Q: What does ML-r²SCAN + SOC give for K$_2$Nd$_2$U$_3$Si$_4$O$_{20}$ (space group Cc, #9) (remark: 4f levels left out)?
A: The r2SCAN gap with the coupling is 0.86 eV.

Task: estimate the ML-r²SCAN + SOC result for Rb2NiP2 (space group Cmcm).
Answer: r2SCAN gap with the coupling 0.80 eV

Q: What does ML-r²SCAN + SOC give for K$_2$CoS$_2$ (space group P1, #1)?
A: The r2SCAN gap with the coupling is 1.31 eV.

Task: estimate the ML-r²SCAN + SOC result for Zn$_3$Fe$_2$SiS$_8$ (space group P$\bar{4}$, #81).
Answer: r2SCAN gap with the coupling 0.96 eV